Learned estimates of DFT results:

We ran ML-r2SCAN on the orthorhombic Pd5Cu6Au (103) surface (space group Immm) and found that its surface formation energy is 1.6 J/m^2.